Estimated by a model fitted to DFT

When face-centered cubic Au(100) covered by orthorhombic Cr$_3$C$_2$(100) is calculated with estimated r2SCAN+rVV10, the work of separation is 3.31 J/m2.
We ran estimated r2SCAN+rVV10 on I-42d CuInS2(110) on Fd-3m Si(100) and found that its work of separation is 1.68 J/m2.